Surrogate-model predictions

[surrogate r2SCAN+rVV10] pentaniobium trisilicide (110) [I4/mcm] deposited on iridium oxide (100) [P42/mnm]: work of separation W_sep = 5 J/m²
[surrogate r2SCAN+rVV10] sodium(110) [Im-3m] deposited on Pt6Si5(001) [P21/m]: work of separation W_sep = 1.7 J/m²